According to ML-r2SCAN, CaSn6W6 in P6/mmm has a shear elastic modulus of 80 GPa. At the ML-r2SCAN level, Ba2Fe9In10Pd7 in I4/mmm shows a shear elastic modulus of 30 GPa.